ML estimates for possibly hypothetical materials (not calculations)

When KLaTiSe4 in P21 is calculated with ML-r2SCAN and r2SCAN+rVV10, the ε_inf is 5.85. We ran ML-r2SCAN and HSE06 on Ac₂CuO₄ in I4/mmm, no. 139 and found that its ε_inf is 4.64.